Sr3Be3P3RhO12F8 (space group Ama2, no. 40); ML-r2SCAN; pressure coefficient of the band gap dE_g/dP 16 meV/GPa
C10H12AgN5O3 (space group C2/c, no. 15); ML-r²SCAN+rVV10; pressure coefficient of the band gap dE_g/dP -95 meV/GPa
SrSbF7 (space group P-1, no. 2); ML-r2SCAN; pressure coefficient of the band gap dE_g/dP -16 meV/GPa
Rb2LaCeS4 (space group Cmcm, no. 63); ML-r²SCAN+rVV10; pressure coefficient of the band gap dE_g/dP -67 meV/GPa
Ba3SiF7 (space group C2, no. 5); ML-r²SCAN+rVV10; pressure coefficient of the band gap dE_g/dP 19 meV/GPa
SrAg2CoF8 (space group P1, no. 1); ML-r²SCAN+U; pressure coefficient of the band gap dE_g/dP -14 meV/GPa
Cu2ScO4 (space group C2/c, no. 15); ML-r2SCAN; pressure coefficient of the band gap dE_g/dP -4 meV/GPa
GaOF (space group Fddd); ML-r2SCAN; pressure coefficient of the band gap dE_g/dP 46 meV/GPa